Predictions of a model fitted to DFT for real and hypothetical materials (not simulated directly)

monolayer PtSe₂ on a HfTe₂ electrode; ML-r2SCAN+rVV10 with HSE06 band edges (remark: this method failed a lab check); electron barrier: 0.80 eV
monolayer MoSSe (Se side down) on a TiC(100) electrode; ML-r2SCAN+rVV10 with HSE06 band edges (remark: this method failed a lab check); electron barrier: 0.93 eV
monolayer ZrS₂ on a HfSiS electrode; ML-r2SCAN+rVV10 with HSE06 band edges (remark: this method failed a lab check); electron barrier: 0.26 eV
monolayer WSSe (S side down) on a PdTe₂ electrode; ML-r2SCAN+rVV10 with HSE06 band edges (remark: this method failed a lab check); electron barrier: 0.77 eV
monolayer BiOBr on an AuIn₂(111) electrode; ML-r2SCAN+rVV10 with HSE06 band edges (remark: this method failed a lab check); electron barrier: -0.41 eV
monolayer phosphorene on an As(0001) electrode; ML-r2SCAN+rVV10 with HSE06 band edges (remark: this method failed a lab check); electron barrier: 0.61 eV
monolayer HfSe2 on Co(10-10); ML-r2SCAN+rVV10 with HSE06 band edges (remark: this method failed a lab check); electron barrier: 0.21 eV
monolayer InSe on a ZrN(100) electrode; ML-r2SCAN+rVV10 with HSE06 band edges (remark: this method failed a lab check); electron barrier: 0.26 eV
monolayer ZrNCl on a Nb₂CS₂ electrode; ML-r2SCAN+rVV10 with HSE06 band edges (remark: this method failed a lab check); electron barrier: 1.11 eV
monolayer GaTe on a MoSi₂(110) electrode; ML-r2SCAN+rVV10 with HSE06 band edges (remark: this method failed a lab check); electron barrier: 0.49 eV
monolayer WS₂ on a Bi(0001) electrode; ML-r2SCAN+rVV10 with HSE06 band edges (remark: this method failed a lab check); electron barrier: 0.31 eV
monolayer Bi₂Te₃ on a TiS₂ electrode; ML-r2SCAN+rVV10 with HSE06 band edges (remark: this method failed a lab check); electron barrier: 0.45 eV